All results below come from a machine-learned surrogate that estimates what the named method would give; none is a calculation or measurement. Some random noise has been added.

For the relaxed work of separation of Tl (0001) on OsB$_{2}$ (110) with Cl at 3/4 monolayer coverage trapped beneath the film (remark: this method has passed no lab check, and failed one on pairs that react), ML-estimated r2SCAN+rVV10 yields 0.4 J m⁻².
The ML-estimated HSE binding energy Eb (neutral pair from neutral constituents, positive means attraction) for the (Zn_i–B_i) defect complex in fluorite CeO2 is about -0.4 eV.
In ML-estimated HSE, the binding energy Eb for neutral pair from neutral constituents (positive = bound) associated with the vacancy-Cr pair (V_Mo–Cr_i) in molybdenite (molybdenum disulfide) (P63/mmc, no. 194) is 5.77 eV.
Q: What is the ML-estimated r²SCAN segregation energy (best interface site versus semiconductor bulk, negative values favour pile-up) for N at an interstitial site at the boundary between Si (100) and a film of Nb$_{3}$Rh (relaxed from COD 1538197) (remark: an idealized interface)? A: about -1.8 eV.
